Machine-learning estimates, not calculations

crystal, case, method, remark, +1/-1 level relative to the VBM [eV]
monoclinic HfO2, Y-on-Hf substitution immediately neighbouring one Be atom in an interstitial position, ML-predicted HSE06, shallow levels aren't counted, 4.58